Crystal	Symmetry	Theory	Electron effective mass m* [m₀]
monoclinic Be<sub>13</sub>BCl<sub>5</sub>F<sub>24</sub>	#8	ML-DFT (r2SCAN)	0.77
monoclinic CaLaSn<sub>6</sub>B<sub>2</sub>SN<sub>11</sub>	#14	ML-DFT (r2SCAN)	0.31
P4H5I5O2	P21/c	ML-r2SCAN+rVV10	1.70
triclinic (B<sub>8</sub>H<sub>14</sub>N<sub>2</sub>)Br<sub>2</sub>	#2	ML-r2SCAN+rVV10	3.2
FeBi3Se6	P3m1	ML-r2SCAN+U	3.1
monoclinic CsPaUO<sub>6</sub>	#15	ML-r2SCAN, without spin-orbit coupling, over all directions	32
tetragonal Fr<sub>7</sub>O<sub>2</sub>Br<sub>3</sub>	#139	ML-r2SCAN+rVV10	0.32
Ba4ZrSe6	R-3c	ML-r2SCAN+rVV10	1.66
Rb9Hf10Sc3O29	P-3	ML-r2SCAN+rVV10	1.19
monoclinic Tl<sub>2</sub>PbPuBr<sub>8</sub>	#6	ML-r2SCAN+rVV10	19.5
orthorhombic Ba<sub>7</sub>TlKr<sub>7</sub>F<sub>57</sub>	#44	ML-r2SCAN+rVV10	11.7
triclinic N<sub>16</sub>H<sub>16</sub>BFeP	#2	ML-r2SCAN+rVV10	17.3
trigonal AcMgAgP<sub>2</sub>	#156	ML-DFT (r2SCAN)	0.52
Nd3BiSb12S24	Pmn21	ML-r2SCAN+rVV10	0.61
trigonal SrCaMn<sub>2</sub>Tl<sub>2</sub>Br<sub>10</sub>	#164	ML-r2SCAN+U+rVV10	1.41
rhombohedral SnSiO<sub>3</sub>	#148	ML-r2SCAN+rVV10	1.00